antifluorite Na2O(111)/rhombohedral NaBiO3(0001) heterojunction by ML-r²SCAN+rVV10 with HSE06 band edges → valence offset (film less substrate) 2.02 eV